About these data: all values are estimated by a machine-learned model of the named method and are neither calculated nor measured. Some random noise has been added.

Density functional theory with ML-predicted HSE06 puts the sequential binding energy (energy with which the preformed neutral cluster holds one further neutral interstitial) for interstitial fluorine held at a monovacancy with one Se substituted in its first shell in diamond-cubic Ge (Fd-3m) at 1.9 eV.
Property: complex binding energy (positive if bound) for neutral defects; system: Mg on the B site complexed with P on the N site in c-BN; ML-predicted HSE06 value: 0.04 eV.
The ML-predicted r²SCAN result for the bulk-to-interface transfer energy (dopant energy at the best interface site minus that in the semiconductor) of an interface between Ta₂AlC and Si(111) containing tin on the Si sublattice (remark: an idealized interface) is -0.39 eV.
In ML-predicted r²SCAN+rVV10, the interfacial work of separation associated with Au(111) deposited over a sheet density of 8.3e14 carbon atoms per cm² on AlF₃(011̄2) (remark: this method failed a lab check: a work of adhesion's change between two substrates) is 0.27 J/m2.
